- tetragonal MoAgRbS4 (space group P4/n): ML-r2SCAN+rVV10 bulk modulus B0 20.0 GPa
- trigonal IrTi4C3P2 (space group P-3m1): ML-r2SCAN meta-GGA bulk modulus B0 234 GPa
- CaAlAg2 (space group P4/nmm): ML-r2SCAN meta-GGA bulk modulus B0 56 GPa
- monoclinic Ta2Mg3N4 (space group P2/m): ML-r2SCAN meta-GGA bulk modulus B0 177 GPa